1. K4Mn3F10 (I4/mmm, #139): ML-DFT-HSE06 birefringence 0.000
2. Cs2Mg2Al(PO4)3 (Iba2, #45): ML-r²SCAN, of the electrons alone, at long wavelengths birefringence 0.011
3. GdMnS2Br (C2/m, #12): ML-r²SCAN and PBEsol+U birefringence 0.204
4. K2GaAlO4 (Pbca, #61): ML-DFT-r2SCAN birefringence 0.009
5. melilite-type strontium zinc silicate: ML-DFT-r2SCAN birefringence 0.014
6. SrCaMg2Br8 (I-4, #82): ML-DFT-HSE06 birefringence 0.007
7. Ta2FeCoF14 (P-1, #2): ML-DFT-HSE06 birefringence 0.007
8. BaSrIn2F10 (I-4, #82): ML-DFT-r2SCAN birefringence 0.011
9. Y3ZrCr2As3O16 (P42/mnm, #136): ML-DFT-r2SCAN birefringence 0.051
10. Tb2NCl3 (Ibam, #72): ML-DFT-HSE06 birefringence 0.075
11. ZnAlF5 (P21): ML-DFT-r2SCAN birefringence 0.014
12. Ba3SrHf2Th2O12 (R3m, #160): ML-DFT-HSE06 birefringence 0.009
13. MgTi7Te8Se24 (P-1, #2): ML-DFT-HSE06 birefringence 1.095
14. CsAuBr4 (C2/c): ML-DFT-HSE06 birefringence 0.301
15. Ca2H2O (Ibam, #72): ML-HSEsol, of the electrons alone, at long wavelengths birefringence 0.041
16. Cs2NiSn (Cmcm, #63): ML-r²SCAN and r²SCAN+rVV10 birefringence 0.747